Machine-learning estimates, not calculations

Fe on Hf's site next to interstitial Ni in polar orthorhombic HfO2 was studied in estimated HSE06, where its binding energy of the complex formed via Fe_Hf(0) + Ni_i(+2) → Fe_Hf–Ni_i(+2) equals 1.01 eV.
Yttrium in place of one zirconium atom beside a tellurium atom occupying an oxygen site in monoclinic ZrO2 (P21/c) was studied in estimated HSE06, where its binding energy of the pair in charge state -1 equals 0.28 eV.
A nearest-neighbor pair of Sn at a Si site and Mg at a Si site in β-Si3N4 was studied in surrogate HSE06 (remark: shallow levels aren't counted), where its thermodynamic charge transition level (0/-1) from the valence band equals 0.83 eV.
A nearest-neighbor pair of an O_i interstitial and a Br_O substitution in α-Al2O3 was studied in surrogate HSE06 (remark: shallow levels aren't counted), where its transition level above valence band (+1/-1) equals 3.68 eV.
Within estimated HSE06, the nearest-neighbour pair of Hf on the Sn sublattice and the K interstitial in litharge-type SnO is found to have a pair binding energy at total charge +1 of 0.08 eV.
A nearest-neighbor pair of a vacant Ge site and Be in place of one Ge atom in zinc-blende SiGe (an ordered alloy) was studied in ML-HSE06, where its binding energy for E_F pinned at the conduction band's bottom equals -0.47 eV.
Within ML-predicted HSE06, Ca replacing a W atom beside substitutional As on the S sublattice in bulk 2H-WS2 is found to have a binding energy of the neutral pair of 0.78 eV.
Within estimated HSE06, a Sc_C substitution paired with a Si interstitial in 4H-SiC (P63mc) is found to have a binding energy (Fermi level at mid-gap) of 2.29 eV.
Sn substituting for Mg beside Ga in place of one Mg atom in MgO (Fm-3m) was studied in surrogate HSE06 (remark: shallow levels aren't counted), where its +3/+1 level, VBM-referenced equals 4.08 eV.
Within surrogate r2SCAN, interstitial F diffusion in ZnS (F-43m) (zinc-blende, charge +1) is found to have a migration barrier of 1.31 eV.
Te on the Ge sublattice in the first coordination shell of a single P atom replacing Ge in diamond-cubic Ge (Fd-3m) was studied in ML-HSE06, where its neutral complex dissociation energy equals 0.33 eV.
A nearest-neighbor pair of an extra, interstitial Mn atom and substitutional P on the Zn sublattice in ZnTe (F-43m) was studied in ML-estimated HSE06 (remark: shallow levels aren't counted), where its location of ε(0/-1) above the valence band edge equals 2.02 eV.